Formula	Space group	Method	Result
cubic Y$_{4}$IrCu$_{3}$	Im$\bar{3}$m, cubic	ML-r²SCAN	atomization energy per atom 4.82 eV/atom
rhombohedral SrC$_{2}$O$_{2}$N$_{2}$ (strontium cyanate)	R$\bar{3}$c, rhombohedral	ML-r²SCAN	estimated derivative of the smallest direct gap with respect to ln V 1.21 eV
hexagonal Nb$_{7}$Co$_{6}$B$_{8}$	P6/m, hexagonal	ML-r²SCAN	13 component of the elastic stiffness tensor in Voigt notation 171 GPa
tetragonal CaMg$_{8}$Ag$_{4}$	I4/mmm, tetragonal	ML-r²SCAN	R(550 nm) 76.0 %